# Properties predicted by machine learning for real and hypothetical materials (not first-principles results)

| Crystal | Symmetry | Functional | Predicted band gap [eV] |
|---|---|---|---|
| magnesium hexafluorosilicate (MgSiF₆) | #148 | ML-r2SCAN+rVV10 | 7.7 |
| ScAlCrCoO₇ | #40 | ML-r²SCAN | 0.1 |
| Ni₄Sc | #139 | ML-r²SCAN | 0.0 |
| CaPt₂SiSb | #11 | ML-r²SCAN | 0.0 |
| CaPd8P4 | I4/m | ML-r²SCAN | 0.0 |
| AlCo₂Pt₄RhAu | #12 | ML-r²SCAN | 0.0 |
| CaMnBr₃F | #43 | ML-r²SCAN | 3.6 |
| ScCr5Ir6 | Immm | ML-r²SCAN | 0.0 |
| Ti₆V₄Ru₅O₂₅ | #47 | ML-r2SCAN+U | 0.0 |
| K₂HgGeSe₄ | #121 | ML-r2SCAN+rVV10 | 1.7 |
| Cr3Ir7 | Pm | ML-r²SCAN | 0.0 |
| LiAlTiO₄·H₂O | #33 | ML-r²SCAN | 4.1 |